Wherever a method is named below, the value is a machine-learned estimate of what it would give, not a calculation or measurement. Some random noise has been added.

The ML-HSE06 hybrid DFT neutral-state binding energy for the Mo vacancy and Cl occupying one Se site on neighbouring sites in ML MoSe2 is 2.17 eV.
Modelling Li_i-Va_O in corundum (aluminium oxide) with ML-HSE06 hybrid DFT, one finds that the pair binding energy (neutral pair from neutral constituents, isolated defects minus complex) is 2.18 eV.
The segregation energy per atom (most stable interface position minus a position inside the semiconductor) for a single O interstitial in the interfacial region of Mo3Ge (A15)/Si (111) (remark: an idealized interface), according to ML-r2SCAN meta-GGA, is -0.07 eV.
The ML-HSE06 hybrid DFT result for the binding energy (positive if they attract) (between neutral defects) of a vacancy of F next to Bi on F's site in CaF2 (Fm-3m) is 3.50 eV.
